# Properties predicted by machine learning for known or invented materials (not calculations)

* Ag<sub>2</sub>CdIrBr<sub>8</sub> (P2/m): ML-HSE06 estimated band gap 0.0 eV